{"compound": "LiLa2MgSb2P", "space_group": "P21/m", "method": "ML-HSE06 with spin-orbit coupling where it matters, over all directions", "mean electron effective mass [m_e]": 0.4}
{"compound": "Cu10MnPd(PO4)4", "space_group": "P1", "method": "ML-DFT (r2SCAN)", "mean electron effective mass [m_e]": 4}
{"compound": "LiCdF6", "space_group": "P42nm", "method": "ML-r2SCAN+U", "mean electron effective mass [m_e]": 7}
{"compound": "C17H26N2O9", "space_group": "P1", "method": "ML-r2SCAN+rVV10", "mean electron effective mass [m_e]": 12}